At the ML-r2SCAN level, Rh3Pt12Bi3LaSr12 (No. 156) shows a formation energy with spin-orbit coupling of -0.76 eV/atom.
According to ML-r2SCAN, magnesium beryllium telluride (MgBeTe2) (No. 33) has an electronic polarisability of 16.7 Å³ per formula unit.
At the ML-HSE06 level, tin hafnium oxide (SnHf3O8) (No. 2) shows a density of 9.2 g/cm³.
According to ML-r2SCAN+rVV10, potassium manganese sulfide (KMn3S6) (No. 164) has a resistivity times mean free path of 55.7 ×10⁻¹⁶ Ω m².
According to ML-r2SCAN+rVV10 shifted to the HSE06 gap, CrIBr2 (No. 12) has an efficiency of an ideal solar cell 0.5 μm thick by direct absorption of 10.8 %.
According to ML-r2SCAN+rVV10 shifted to the HSE06 gap, Rb3PoS3Cl (No. 160) has an onset of direct absorption at 1 per μm of 3.16 eV.
At the ML-r2SCAN level, CdCs2GeSe4 (No. 121) shows a bulk over shear modulus of 1.83.
According to ML-r2SCAN+U and HSE06, La2TeO6 (P21/c) has an elastic constant (C11) of 142 GPa.
According to ML-r2SCAN+rVV10 shifted to the HSE06 gap, Ge3H9Cl3VOP (No. 9) has a refractive index at long wavelengths of 1.84.
According to ML-r2SCAN, Sr3Ni7Rh2 (R-3m) has a states at the Fermi level of 0.75 per eV per atom.
According to ML-r2SCAN, the Co-Zn-Ir compound Co5ZnIr2 (No. 139) has a permittivity at 633 nm (ε1) of -9.5.
At the ML-r2SCAN level, the Ta-Nb-Ni compound TaNb2Ni4 (No. 65) shows a spin polarisation of current of 2 %.
At the ML-r2SCAN level, Al6Sr2Si2BN11 (No. 8) shows a r2SCAN gap without the coupling of 3.74 eV.
At the ML-r2SCAN level, Nb5Sb4Au (P4/mmm) shows an interband ε2 (1.25 eV) of 29.4.
At the ML-r2SCAN level, the (100) facet of cesium fluoride (CsF2) (No. 61) shows a predicted gap at face of 2.52 eV.
At the ML-r2SCAN level, NaAsPbF6 (P21) shows a mean longitudinal polar phonon of 37.2 meV.
According to ML-r2SCAN with spin–orbit coupling, NiMgVO4F (C2/c) has a conduction spin splitting coefficient α of 0.0000 eV Å.
At the ML-r2SCAN level, sodium lanthanum oxide (NaLaO2) (No. 166) (evaluated at temperature T = 300 K) shows a four phonon percent of heat carrying phonons scattering of 17.1.
At the ML-r2SCAN level, a neutral V_O center in barium iron oxide (Ba2Fe2O5) (No. 55) shows a change of the net moment by a vacancy of -0.003 μB.
At the ML-r2SCAN level, the Li-Sc-Ni-Sn compound LiScNiSn (No. 216) shows a predicted least direct gap of 1.15 eV.
According to ML-r2SCAN, the Fe-Cu-Sn compound Fe14Cu3Sn3 (No. 147) has a spin polarisation at Fermi level of -46 %.
According to ML-r2SCAN, cesium thallium aluminum fluoride (Cs2TlAlF6) (No. 225) has a cohesive energy with spin-orbit coupling of 4.39 eV/atom.
At the ML-r2SCAN level, yttrium hafnium nitride (Y2Hf3N4) (No. 164) shows a resistivity times mean free path of 20.6 ×10⁻¹⁶ Ω m².
According to ML-r2SCAN, the Ba-Pd-Zn compound BaPdZn (No. 62) has an elastic constant (C11) of 65 GPa.